ML estimates for materials that may not exist

With an ML model of the study of adsorption in HSE06 (starting from r²SCAN's structures), we obtain for the (100) surface of Hf7SnO16 (I-4m2) a HSE06 adsorption energy of H₂O of -1.0 eV.
With ML-r²SCAN+rVV10, we obtain for Ag₂Hf₁₅Hg₂Sb (R3̄c) a modulus of rigidity of 59 GPa.
Calculations on MgIrRh2N (P4/mmm) with ML-r2SCAN meta-GGA yield an intraband plasma frequency of 4.4 eV.
Calculations on largely disordered Tc₃Pb on top of HfO₂ with ML-r2SCAN meta-GGA (remark: a learned potential made the glass; this method failed a lab check) yield an effective workfunction Φ_eff of 4.3 eV.
With ML-r²SCAN+rVV10, we obtain for Zn2HfGeO6 (P21/c) a formation energy of -2.4 eV atom⁻¹.
With an ML model of a dielectric-dependent hybrid + spin-orbit coupling, we obtain for the Sr₀.₅Pb₀.₅Sn₀.₅Ti₀.₅O₃–Ca₀.₅Pb₀.₅SnO₃ heterointerface, pseudomorphic on PrScO₃(001) (remark: this method failed a lab check) a hole barrier from Sr₀.₅Pb₀.₅Sn₀.₅Ti₀.₅O₃ into Ca₀.₅Pb₀.₅SnO₃ of 0.0 eV.
With ML-r²SCAN+rVV10, we obtain for amorphous Si69Al31 oxynitride with 68% N (remark: a learned potential made the glass) a Young's modulus of 205 GPa.
With ML-r²SCAN+rVV10, we obtain for amorphous Si60Al26Y14 oxynitride with 31% N (remark: a learned potential made the glass) a mass density of 3.2 g/cm^3.
With ML-DD-RSH-CAM with spin-orbit coupling, we obtain for Nb₆O₁₁V₃ (P3̄m1) a predicted band-gap energy of 1.2 eV.
With ML-r²SCAN+rVV10 with HSE06 band edges, we obtain for a substitutional tantalum impurity at the tungsten site in Ga₆O₂Se₉W (P6₃/mmc) (remark: further charges may be stable) a transition level ε(+1/0) measured from the VBM of 0.4 eV.
Calculations on amorphous 40.1La₂O₃-54TiO₂-5.8Nb₂O₅ (mol%) with ML-r²SCAN+rVV10 (remark: a learned potential made the glass) yield a Young's modulus of 90 GPa.
Calculations on a cubic ZnS(110)/SnF₃(100) stack with ML-r²SCAN+rVV10 with HSE06 band edges yield a hole barrier from ZnS into SnF₃ of 1.3 eV.
Calculations on a 4H-SiC channel with a Ge₀.₉Si₀.₁O₂ dielectric with ML-r²SCAN with hybrid band edges (remark: a learned potential made the glass; this method failed a lab check) yield a CBO (Ge₀.₉Si₀.₁O₂ minus 4H-SiC) of 0.3 eV.
With ML-r2SCAN meta-GGA, we obtain for a neutral O vacancy in LuOF (P4/nmm) (O-rich) an energy of formation of 6.8 eV.
With ML-r2SCAN meta-GGA, we obtain for Au₂GeSr₄ (R3̄m) a bulk modulus B of 33 GPa.
With ML-HSE06 hybrid DFT, we obtain for Ba3Sr3B2P6O24 (R3) an optical dielectric constant of 2.6.
Calculations on the (103) face of Ag₄Se₃Tl (P4/mmm) with ML-r2SCAN meta-GGA yield a WF of 5.1 eV.
Calculations on a NbCo₂/AlGaN₂(0001) Schottky contact with ML-r²SCAN with HSE06 band edges (remark: this method failed a lab check) yield a φBn of 1.5 eV.
With ML-r2SCAN meta-GGA, we obtain for cation-ordered wurtzite N₄WZn₃ an effective hole mass of 1.5 m_0.
Calculations on a substitutional strontium impurity at the silver site in AgBiCa₂S₄ (Fmm2) (at the allowed chemical potentials that minimize its formation energy) with ML-r²SCAN with HSE06 band edges (remark: further charges may be stable) yield a formation energy with the Fermi level at midgap of 0.3 eV.
With ML-r2SCAN meta-GGA, we obtain for the (111) face of GeRh₂ (Fm3̄m) a WF of 4.9 eV.
Calculations on the SeAs₂Te₄ bilayer with ML-r²SCAN+rVV10 (remark: this method failed a lab check) yield an interfacial work of separation of 0.34 J/m².
With ML-r2SCAN meta-GGA, we obtain for Hf₆N₃Na₂O₆ (P3̄1m) a modulus of rigidity of 66 GPa.
Calculations on KMoO₁₂Te₃Zn (P312) with ML-r2SCAN meta-GGA yield a bulk modulus B of 75 GPa.